{"formula": "Pb2As3I", "sg": "C2/c", "xc": "ML-r2SCAN shifted to the HSE06 gap", "refractive index at 589 nm": 4.8}